amorphous ZrO2–largely disordered AgZr interface / ML-r2SCAN (remark: a learned potential made the glass; this method failed a lab check) / effective metal work function: 3.62 eV
amorphous Bi62Ta28Lu10 oxide / ML-r2SCAN+rVV10 (remark: a learned potential made the glass) / elastic modulus: 60 GPa
tetragonal ScCo2Ga (P4/mmm) / ML-r2SCAN / plasma frequency: 2.63 eV
MgAl2Se4 (0001)/SrCN2 (01-12) stack / ML-r2SCAN+rVV10 with HSE06 band edges / valence band offset ΔEv (positive if lower in the substrate): -0.24 eV